Estimates, from a fitted model

For each compound: ML-estimated volume per atom [Å³/atom]; ML-estimated thermal conductivity [W/(m K)]; ML-estimated bulk modulus [GPa]; ML-estimated formation energy [eV/at.]
CsY<sub>2</sub>AgSe<sub>4</sub> is 28, 1.05, 45.6, -1.70
Te<sub>9</sub>H<sub>6</sub>N<sub>12</sub>O<sub>4</sub>Mg<sub>4</sub> is 17.5, 2.25, 19.4, -0.20
Cu<sub>3</sub>SnH<sub>6</sub>C<sub>2</sub>Cl<sub>4</sub>N is 15.1, 0.93, 19.2, -0.42
Rb<sub>3</sub>Ta<sub>2</sub>CoF<sub>15</sub> is 16.0, 1.00, 26.1, -3.22
Ce<sub>2</sub>InC<sub>2</sub> is 19.9, 5.5, 85, -0.48
CoH<sub>6</sub>Cl<sub>3</sub>O<sub>3</sub> is 12.3, 1.96, 21.9, -1.02
V<sub>2</sub>Mo<sub>4</sub>H<sub>8</sub>Se<sub>13</sub> is 17.2, 2.69, 38.2, -0.50
OSe<sub>1.68</sub>Te<sub>0.32</sub> is 22, 1.06, 20.2, -0.43
InNiMo2O8 is 12.4, 2.96, 129, -1.87
RbCu<sub>2</sub>BiS<sub>4</sub> is 24, 0.90, 41.1, -0.53
Al<sub>2</sub>GaCo is 14.5, 12.5, 116, -0.39
AgH<sub>6</sub>CO<sub>3</sub>F<sub>4</sub> is 10.1, 0.80, 20.1, -1.30
Eu2MgGe2O7 is 14.7, 3.03, 90, -2.74
GdCl<sub>2</sub> is 26, 1.98, 32.3, -2.37
K<sub>6</sub>TaTlAs<sub>4</sub> is 32, 0.78, 20.3, -0.55
Nb3GaSe2 is 18.3, 2.55, 121, -0.68
Cs<sub>4</sub>Zn<sub>2</sub>As<sub>2</sub>Se<sub>7</sub> (#14) is 34, 0.63, 16.2, -0.93
Rb3Sb3S4O13F16 is 15.8, 1.06, 14.8, -2.05
NaSrAlH2OF6 is 11.4, 1.31, 52, -3.10
TaS<sub>2</sub>O<sub>2</sub> is 17.4, 4.00, 50, -1.65
Al<sub>3</sub>GaSe<sub>5</sub>O is 24, 1.39, 35.8, -1.29
Cd<sub>2</sub>C<sub>2</sub>S<sub>3</sub>I<sub>4</sub> is 29, 0.83, 15.0, -0.19
Cu<sub>3</sub>Al<sub>2</sub>O<sub>6</sub> is 9.7, 6.1, 156, -2.03
Gd<sub>2</sub>Cu<sub>2</sub>O<sub>5</sub> is 13.1, 3.01, 113, -2.46
GdCd<sub>2</sub>B<sub>5</sub>S<sub>11</sub> is 19.2, 1.91, 47.5, -0.80
Li<sub>2</sub>Mn(SbO<sub>4</sub>)<sub>2</sub> (#14) is 10.5, 3.52, 124, -1.89
NaP<sub>3</sub>H<sub>2</sub>O<sub>9</sub> is 12.0, 1.65, 31.1, -2.17
Yb<sub>4</sub>Cu<sub>3</sub>LiO<sub>12</sub> (#204) is 10.9, 3.66, 156, -2.31
NdH3Pt3N6 is 11.5, 6.6, 90, -0.10
Ho<sub>2</sub>PdP<sub>2</sub> is 19.9, 4.07, 106, -1.51
K3TbC3H2O10 is 13.2, 1.04, 36.6, -2.07
Sr<sub>2</sub>EuTaCu<sub>2</sub>O<sub>8</sub> is 12.6, 2.78, 128, -2.65